Estimated by a model fitted to DFT

C2/m NbTe2(20-1) on P63/mcm Zr5Si3(10-11); ML-predicted r²SCAN+rVV10; interface separation energy 1.89 J m⁻²
cubic BaZrO3(100) deposited on tetragonal LaCuOSe(100); ML-predicted r²SCAN+rVV10; interface separation energy 1.68 J m⁻²
TiO2(100) (P42/mnm) deposited on trigonal MgI2(0001); ML-predicted r²SCAN+rVV10; interface separation energy 0.21 J m⁻²
CsCl-type PrMg(110) deposited on C49 HfGe2(010); ML-predicted r²SCAN+rVV10; interface separation energy 2.52 J m⁻²
hexagonal Tc(0001) deposited on cubic LaTe(100); ML-predicted r²SCAN+rVV10; interface separation energy 2.07 J m⁻²
cubic KCl(100) deposited on orthorhombic TlF3(010); ML-predicted r²SCAN+rVV10; interface separation energy 0.44 J m⁻²
Pm-3m TiRu(100) on R-3m AgInO2(01-12); ML-predicted r²SCAN+rVV10 (remark: this method failed a lab check: work of separation); interface separation energy 3.14 J m⁻²
cubic Nb3Ge(100) deposited on rhombohedral Ni3C(11-23); ML-predicted r²SCAN+rVV10; interface separation energy 4.33 J m⁻²
B2 PrCd(100) deposited on cubic KZnF3(100); ML-predicted r²SCAN+rVV10 (remark: this method failed a lab check: work of separation); interface separation energy 2.46 J m⁻²
P63/mmc Hf(0001) on R3m NiS(11-20); ML-predicted r²SCAN+rVV10; interface separation energy 3.81 J m⁻²
P-62m Pd2Si(0001) on Cmcm Hf3AlN(001); ML-predicted r²SCAN+rVV10; interface separation energy 3.74 J m⁻²
rhombohedral Th3N4(0001) deposited on rhombohedral Ga3PO7(11-20); ML-predicted r²SCAN+rVV10; interface separation energy 2.15 J m⁻²
B2 TmTl(100) deposited on cubic ScSe(100); ML-predicted r²SCAN+rVV10; interface separation energy 1.76 J m⁻²
cubic perovskite KMgH3(100) deposited on cubic Ge(100); ML-predicted r²SCAN+rVV10; interface separation energy 1.28 J m⁻²
C11b TaNi2(110) deposited on ε-GaSe(0001); ML-predicted r²SCAN+rVV10 (remark: this method failed a lab check: work of separation); interface separation energy 0.82 J m⁻²
Fm-3m LaTe(100) on Cmc21 Mg2PN3(100); ML-predicted r²SCAN+rVV10 (remark: this method failed a lab check: work of separation); interface separation energy 0.51 J m⁻²